Predictions of a model fitted to DFT (not calculations)

Compound & Space group & Case & Theory & Remark & Result \\
\hline
Ba2CaWO6 & #225 & temperature: 300 & ML-DFT-r2SCAN & - & average lattice thermal conductivity κL at 300 K without isotope scattering (Boltzmann transport equation, r2SCAN) 2.88 W/mK \\
LiHf6Zn7 & #148 & - & ML-DFT-r2SCAN & - & elastic shear modulus 46.8 GPa \\
Zr(0001)/single-layer MoSSe (S side down) & - & - & ML-r2SCAN+rVV10 & - & energy per unit area to separate the interface into unrelaxed slabs 3.19 J/m2 \\
interface between Zn3Al and a-Al2O3 & - & - & ML-DFT-r2SCAN & a learned potential made the glass & work per unit area to separate the interface without relaxation 1.06 J/m2 \\
Tl2PbNi(NO2)6 & #69 & - & ML-DFT-r2SCAN & - & effective mass of electrons 2.05 m_e \\
KNaThN2 & C2/m & - & ML-r2SCAN+rVV10 & - & predicted band-gap energy 1.44 eV \\
CsNa4TiPo4 & #225 & - & ML-r2SCAN+rVV10 & - & effective mass of holes 12.0 m_e \\
C15 PrMg2(100)/2H-AgAlO2(10-10) & - & - & ML-r2SCAN+rVV10 with HSE06 band edges & this method failed a lab check; 4f levels left out & n-type barrier height 0.55 eV \\
Gd2GeO5 & #15 & - & ML-DFT-HSE06 & - & ion-clamped dielectric constant 3.39 \\
Sr2GeO4 & #33 & H interstitial (H_i) & an ML model of the study of a defect (r2SCAN, against HSE06's band edges, with one trapped carrier's self-interaction removed) & further charges may be stable & defect formation enthalpy at mid-gap EF under the growth conditions most favourable to the defect 0.53 eV \\
BaZrPd2(110) & #123 & - & ML-DFT-r2SCAN & - & work function 2.78 eV \\
Sc6SnSe5 & C2/m & (10-1) surface & ML-DFT-r2SCAN & - & work function 3.22 eV \\
SrAlH5 & #33 & 300 K & ML-DFT-r2SCAN & - & κL (isotopically pure) 3.06 W/mK \\
Ca-terminated CaZrO3(010) covered by Ni(111) & - & - & ML-r2SCAN+rVV10 with HSE06 band edges & - & n-type barrier height 2.15 eV \\
a-Al0.47Y0.32Si0.14Ti0.07Ox & - & - & ML-DFT-HSE06 & a learned potential made the glass & predicted band gap including tail states 4.78 eV \\
Hf3PtFe3Sn2 & P-62m & - & ML-DFT-r2SCAN & - & elastic shear modulus 60 GPa \\
Ga12Ge3B3Pt2Rh13 & #139 & - & ML-DFT-r2SCAN & - & Drude plasma frequency 3.37 eV \\
GaAs channel with an a-Al0.8Ge0.2O1.16N0.29 dielectric & - & - & ML-r2SCAN with hybrid band edges & a learned potential made the glass; this method failed a lab check & conduction band discontinuity (Al0.8Ge0.2O1.16N0.29 minus GaAs) 1.49 eV \\
YZn3GaAs2P2 & #206 & - & ML-r2SCAN+rVV10 & - & average lattice thermal conductivity κL at 300 K without isotope scattering (Boltzmann transport equation, r2SCAN) 2.59 W/mK \\
amorphous silicon lanthanum titanium oxynitride (Si0.52La0.42Ti0.06O1.439N0.234) & - & - & ML-DFT-r2SCAN & a learned potential made the glass & formation energy -3.03 eV/atom \\
Co3Ni & #25 & - & ML-DFT-r2SCAN & - & ΔEf 0.01 eV/atom \\
amorphous Ge33S41Te26 & - & - & ML-r2SCAN+rVV10 & a learned potential made the glass & ρ 3.91 g/cm³ \\
a-Sc0.34Si0.32La0.29Y0.05Ox & - & - & ML-DFT-HSE06 & a learned potential made the glass & predicted band gap including tail states 5.54 eV \\
NaCl(110) covered by Y(0001) & - & - & ML-r2SCAN+rVV10 with HSE06 band edges & - & n-type barrier height 1.15 eV \\